Estimated by a model fitted to DFT

crystal & symmetry & system & functional & remark & result \\
\hline
β-Si3N4 & - & nearest-neighbor pair of a S_N substitution and hafnium substituting for silicon & ML-estimated HSE06 & - & binding energy for Hf_Si(0) + S_N(0) → Hf_Si–S_N(0) 0.91 eV \\
alpha-Al2O3 & R-3c & first-neighbour pair formed by interstitial Cr and C substituting for Al & ML-estimated HSE06 & - & binding energy at E_F = the conduction band's bottom 3.67 eV \\
β-Ga2O3 & - & substitutional Si on the Ga site directly beside a single Nb atom replacing Ga & surrogate HSE06 & shallow levels aren't counted & thermodynamic charge transition level (+2/+1) from the valence band 3.29 eV \\
3C-SiC & F-43m & C_Si-Cl_Si complex & ML-estimated HSE06 & shallow levels aren't counted & transition level for +2/+1 relative to the VBM 1.2 eV \\